Estimated by a model fitted to DFT

crystal & theory & remark & work of separation [J/m²] \\
\hline
fcc Rh (110) covered by hexagonal BaAg$_5$ (11$\bar{2}$1) & estimated r2SCAN+rVV10 & - & 2.83 \\
C2/m CoGe(001) on P-43m Cu3TaSe4(100) & estimated r2SCAN+rVV10 & this method failed a lab check: work of separation & 1.63 \\
cubic SrTiO$_3$ (100) covered by tetragonal CuInSe$_2$ (110) & estimated r2SCAN+rVV10 & - & 0.65 \\
anti-ThCr2Si2-type Gd$_2$BiO$_2$ (103) covered by orthorhombic Zr$_3$AlN (021) & estimated r2SCAN+rVV10 & - & 2.33 \\